# Estimates from a network trained on simulations (not calculations)

1. AlB3N4 (010) (Cm) [wurtzite (11-20)] with a scheelite-type CaZnF4 (001) overlayer: ML-r2SCAN+rVV10 with HSE06 band edges band offset VBM(CaZnF4) − VBM(AlB3N4) -3.49 eV
2. tetragonal AlInPd4 (P4/nmm, no. 129): ML-r2SCAN+rVV10 shear modulus of elasticity 51 GPa
3. β-Ga2O3 (001) with a TaC overlayer: ML-r2SCAN with HSE06 band edges (remark: this method failed a lab check) n-type Schottky barrier height 0.00 eV
4. tetragonal Zn16Al2MgBa2As2 (P4/mmm, no. 123): ML-r²SCAN formation energy -0.20 eV/atom